Source of all values: a machine-learned model estimating the named method's output, not calculations or measurements. Some random noise has been added.

For the pair stabilization energy (energy saved by combining two neutral defects into a neutral complex) of a single Zr atom replacing Ge and interstitial Hf on neighbouring sites in SiGe, estimated HSE06 yields 1.8 eV.
Applied to a pair of adjacent defects in SiGe, ordered as zinc blende (the real alloy is random) comprising the vanadium interstitial and one Au atom in place of a host Si atom, estimated HSE06 gives the complex binding energy (sum of the two neutral formation energies minus that of the neutral pair) as 2.0 eV.
For interstitial S attached to a complex of one vacancy and four As on adjoining lattice sites in germanium (remark: all defects neutral), the incremental interstitial binding energy expected from estimated HSE06 is 0.6 eV.
The binding energy of the added interstitial that estimated HSE06 assigns to a single Bi4V defect in Ge (Fd-3m) with an extra Cr atom between lattice sites attached (remark: all defects neutral) is 1.1 eV.
In this work, the total binding energy (fully separated minus clustered, neutral charge states throughout) for a vacancy decorated with one Be and three Se on adjacent substitutional sites in germanium at the estimated HSE06 level is 7.2 eV.
Going by estimated HSE06, the neutral-pair binding energy for substitutional Nb as a nearest neighbour of H on the Ge sublattice in germanium should be about 2.6 eV.
The estimated HSE06 data give the neutral-pair binding energy (positive when the pair is more stable than its separate neutral parts) for the 1NN complex of the Fe_Ge substitutional defect with a single Mn atom replacing Ge in Ge (Fd-3m) as 1.5 eV.
The estimated HSE06 data give the binding energy of the added interstitial for a single Ga2V defect in silicon after capturing a single Hf interstitial (remark: all defects neutral) as 2.6 eV.
Density functional theory with estimated HSE06 puts the total binding energy for the B3SiV cluster in germanium (remark: all defects neutral) at -0.1 eV.
For a system consisting of a complex of substitutional Pd and Y on a host lattice site at nearest-neighbour separation in Si (Fd-3m), the estimated HSE06 binding energy (separated minus paired, all defects neutral) is 2.06 eV.
